Neural-network predictions for known or invented materials (not first-principles results):

* 2L-ThTe₂Br₂: ML-r2SCAN+rVV10 (remark: this method failed a lab check) work of adhesion (W_ad) 0.229 J m-2
* 2L-ZrTeS₄: ML-r2SCAN+rVV10 (remark: this method failed a lab check) work of adhesion (W_ad) 0.254 J m-2
* bilayer Au2S: ML-r2SCAN+rVV10 (remark: this method failed a lab check) work of adhesion (W_ad) 0.357 J m-2
* 2L-CrPS₄: ML-r2SCAN+rVV10 (remark: this method failed a lab check) work of adhesion (W_ad) 0.254 J m-2
* bilayer LiAlP2S6: ML-r2SCAN+rVV10 (remark: this method failed a lab check) work of adhesion (W_ad) 0.230 J m-2
* 2L-CuI: ML-r2SCAN+rVV10 (remark: this method failed a lab check) work of adhesion (W_ad) 0.255 J m-2
* 2L-MgC₄N₂H₈O₄: ML-r2SCAN+rVV10 (remark: this method failed a lab check) work of adhesion (W_ad) 0.432 J m-2
* 2L-VNi₂Te₂: ML-r2SCAN+rVV10 (remark: this method failed a lab check) work of adhesion (W_ad) 0.381 J m-2
* 2L-La₂Te₃: ML-r2SCAN+rVV10 (remark: this method failed a lab check) work of adhesion (W_ad) 0.279 J m-2
* 2L-Y₂PI₂: ML-r2SCAN+rVV10 (remark: this method failed a lab check) work of adhesion (W_ad) 0.225 J m-2
* 2L-Na₂Pt(OH)₆: ML-r2SCAN+rVV10 (remark: this method failed a lab check) work of adhesion (W_ad) 0.620 J m-2
* bilayer InSnTe3: ML-r2SCAN+rVV10 (remark: this method failed a lab check) work of adhesion (W_ad) 0.303 J m-2
* 2L-NiTeCl₂: ML-r2SCAN+rVV10 (remark: this method failed a lab check) work of adhesion (W_ad) 0.257 J m-2
* 2L-FeAsS₃: ML-r2SCAN+rVV10 (remark: this method failed a lab check) work of adhesion (W_ad) 0.290 J m-2
* 2L-AgGaP₂Se₆: ML-r2SCAN+rVV10 (remark: this method failed a lab check) work of adhesion (W_ad) 0.266 J m-2
* bilayer ZrSe2I2: ML-r2SCAN+rVV10 (remark: this method failed a lab check) work of adhesion (W_ad) 0.225 J m-2
* bilayer PtSb2S4: ML-r2SCAN+rVV10 (remark: this method failed a lab check) work of adhesion (W_ad) 0.355 J m-2
* 2L-Ni₂PTe₂: ML-r2SCAN+rVV10 (remark: this method failed a lab check) work of adhesion (W_ad) 0.361 J m-2
* 2L-InOBr: ML-r2SCAN+rVV10 (remark: this method failed a lab check) work of adhesion (W_ad) 0.214 J m-2
* bilayer YTe3: ML-r2SCAN+rVV10 (remark: this method failed a lab check) work of adhesion (W_ad) 0.380 J m-2
* 2L-AlNi₂Se₂: ML-r2SCAN+rVV10 (remark: this method failed a lab check) work of adhesion (W_ad) 0.351 J m-2
* 2L-Ge₅AlI₂: ML-r2SCAN+rVV10 (remark: this method failed a lab check) work of adhesion (W_ad) 0.259 J m-2
* 2L-TaNi₂Se₃: ML-r2SCAN+rVV10 (remark: this method failed a lab check) work of adhesion (W_ad) 0.343 J m-2
* bilayer CuC3NH4As: ML-r2SCAN+rVV10 (remark: this method failed a lab check) work of adhesion (W_ad) 0.250 J m-2
* 2L-SO₂: ML-r2SCAN+rVV10 (remark: this method failed a lab check) work of adhesion (W_ad) 0.193 J m-2
* 2L-MnPS₃: ML-r2SCAN+rVV10 (remark: this method failed a lab check) work of adhesion (W_ad) 0.247 J m-2
* bilayer HfTiTe4: ML-r2SCAN+rVV10 (remark: this method failed a lab check) work of adhesion (W_ad) 0.338 J m-2
* 2L-AgAlP₂Se₆: ML-r2SCAN+rVV10 (remark: this method failed a lab check) work of adhesion (W_ad) 0.257 J m-2
* 2L-LaAgP₂Se₆: ML-r2SCAN+rVV10 (remark: this method failed a lab check) work of adhesion (W_ad) 0.261 J m-2
* 2L-Zn₂In₂S₅: ML-r2SCAN+rVV10 (remark: this method failed a lab check) work of adhesion (W_ad) 0.521 J m-2
* bilayer ReBr3: ML-r2SCAN+rVV10 (remark: this method failed a lab check) work of adhesion (W_ad) 0.224 J m-2
* 2L-SrAl₂Se₄: ML-r2SCAN+rVV10 (remark: this method failed a lab check) work of adhesion (W_ad) 0.262 J m-2